Surrogate-model predictions

formula & method & remark & work of separation [J/m²] \\
\hline
orthorhombic Ru₄Si₃ (010) deposited on trigonal Cs₂PtC₂ (101̄0) & surrogate r2SCAN+rVV10 & this method failed a lab check: work of separation & 0.78 \\
I41/amd Mo2N(001) on Fm-3m Rh2P(110) & surrogate r2SCAN+rVV10 & - & 3.04 \\
cubic Rb₂PtCl₆ (111) deposited on tetragonal Zr₃GeO₈ (001) & surrogate r2SCAN+rVV10 & - & 0.28 \\
hexagonal VP (101̄0) deposited on cubic ScPt (110) & surrogate r2SCAN+rVV10 & - & 2.31 \\
fcc Co (100) deposited on cubic LaNi₂ (111) & surrogate r2SCAN+rVV10 & - & 2.91 \\
TiSi2-type RuAl₂ (111) deposited on scheelite-type ZrGeO₄ (103) & surrogate r2SCAN+rVV10 & - & 3.26 \\
R-3 MgPSe3(0001) on Pn-3m Ag2O(100) & surrogate r2SCAN+rVV10 & - & 0.68 \\
CsCl-type LiTl (100) deposited on cubic Rb₂SnCl₆ (110) & surrogate r2SCAN+rVV10 & this method failed a lab check: work of separation & 1.43 \\
Cmcm YGe(111) on Pmc21 ScAlN2(010) [wurtzite (10-10)] & surrogate r2SCAN+rVV10 & this method failed a lab check: work of separation & 1.7 \\
orthorhombic SrCaGe (100) deposited on rhombohedral ZnTiO₃ (0001) & surrogate r2SCAN+rVV10 & - & 2.07 \\
orthorhombic SrCO₃ (100) deposited on rhombohedral ZnPtF₆ (011̄2) & surrogate r2SCAN+rVV10 & - & 0.77 \\
stannite Ag₂ZnSnS₄ (001) deposited on orthorhombic HfGeTe₄ (010) & surrogate r2SCAN+rVV10 & - & 0.44 \\
hexagonal Ti₂InN (0001) deposited on anti-ThCr2Si2-type Gd₂BiO₂ (001) & surrogate r2SCAN+rVV10 & - & 3.31 \\
P63/m Nb3Se4(11-20) on Pnma BaH2(011) & surrogate r2SCAN+rVV10 & this method failed a lab check: work of separation & 0.81 \\
tetragonal Nb₅Si₃ (100) deposited on tetragonal WSi₂ (001) & surrogate r2SCAN+rVV10 & - & 4.14 \\
rhombohedral KPrTe₂ (0001) deposited on cubic GaN (110) & surrogate r2SCAN+rVV10 & - & 0.48 \\
trigonal SiTe₂ (101̄0) deposited on hexagonal NbSe₂ (0001) & surrogate r2SCAN+rVV10 & - & 0.26 \\
rhombohedral CaMgC₂O₆ (101̄4) deposited on tetragonal CdAs₂ (100) & surrogate r2SCAN+rVV10 & - & 0.57 \\
tetragonal Co₂B (101) deposited on monoclinic Nb₂Se (100) & surrogate r2SCAN+rVV10 & - & 3.12 \\
Fm-3m Ar(111) on R-3 BaSnF6(11-20) & surrogate r2SCAN+rVV10 & - & 0.15 \\
rhombohedral Sb₂TeSe₂ (0001) deposited on α-Cr₂O₃ (0001) & surrogate r2SCAN+rVV10 & - & 0.48 \\
Fm-3m ZrB12(100) on P4/nmm TmOI(001) & surrogate r2SCAN+rVV10 & this method failed a lab check: work of separation & 0.59 \\
Cmc21 MoP2(010) on I4/mcm SrS2(001) & surrogate r2SCAN+rVV10 & this method failed a lab check: work of separation & 1.15 \\
Ta (110) in contact with Al-terminated V₂AlC (0001) & surrogate r2SCAN+rVV10 & this method has passed no lab check, and failed one on pairs that react & 4 \\